Ag3ZnO2 [Pmm2] was studied in ML-HSE06, where its estimated VBM–CBM gap equals 0.00 eV.

Within ML-r²SCAN+rVV10, Au(111) on top of Ti$_2$N(101) (remark: this method failed a lab check) is found to have a work of separation of 3.07 J m⁻².

Within ML-r²SCAN+rVV10, triclinic Ac$_3$Tl$_5$SnAs$_8$S$_6$ [P$\bar{1}$] is found to have a bulk elastic modulus of 32.4 GPa.

Within ML-r2SCAN, Cu on amorphous ZrO2 with 2 O/nm² between them (remark: a learned potential made the glass; this method failed a lab check) is found to have a metal gate effective work function of 4.53 eV.